Estimated by a model fitted to DFT

{"formula": "cubic HfRu (100) with a cubic TiW (100) [bcc (100)] overlayer", "xc": "estimated r2SCAN+rVV10", "ideal work of separation (W_sep) [J/m^2]": 6.8}
{"formula": "Sr (001)/layered boron nitride-structured BN (0001)", "xc": "estimated r2SCAN+rVV10", "remark": "this method failed its lab check", "separation work [J/m^2]": 0.3}
{"formula": "P4/mmm MnIr(110) on Pbam Pb3O4(100)", "xc": "estimated r2SCAN+rVV10", "remark": "this method failed a lab check: work of separation", "ideal work of separation (W_sep) [J/m^2]": 2.5}
{"formula": "Fm-3m Rb2SnCl6(111) on P63/mmc Sc2O2S(0001)", "xc": "estimated r2SCAN+rVV10", "ideal work of separation (W_sep) [J/m^2]": 0.3}
{"formula": "palmierite-type Sr3V2O8 (01-12) with an orthorhombic SrRuO3 (010) overlayer", "xc": "estimated r2SCAN+rVV10", "remark": "this method failed a lab check: work of separation", "ideal work of separation (W_sep) [J/m^2]": 1}
{"formula": "cubic YPt3 (110) with a cubic Nb3Pt (110) overlayer", "xc": "estimated r2SCAN+rVV10", "ideal work of separation (W_sep) [J/m^2]": 5.4}
{"formula": "C2221 Y3TaO7(010) on Fm-3m KF(100)", "xc": "estimated r2SCAN+rVV10", "ideal work of separation (W_sep) [J/m^2]": 0.6}
{"formula": "monoclinic Nb2O5 (001) with a tetragonal NbAs (103) overlayer", "xc": "estimated r2SCAN+rVV10", "remark": "this method failed a lab check: work of separation", "ideal work of separation (W_sep) [J/m^2]": 0.6}
{"formula": "cubic SrCl2 (110) with a cubic MgTe2 (100) overlayer", "xc": "estimated r2SCAN+rVV10", "ideal work of separation (W_sep) [J/m^2]": 0.2}
{"formula": "tetragonal PdS (001) with a cubic CdTe (100) overlayer", "xc": "estimated r2SCAN+rVV10", "ideal work of separation (W_sep) [J/m^2]": 0.9}
{"formula": "Td-TaIrTe4 (001) with an orthorhombic ZrGe2 (010) overlayer", "xc": "estimated r2SCAN+rVV10", "ideal work of separation (W_sep) [J/m^2]": 1}
{"formula": "hexagonal Ti (0001) with a cubic LaMg2 (100) overlayer", "xc": "estimated r2SCAN+rVV10", "ideal work of separation (W_sep) [J/m^2]": 2.5}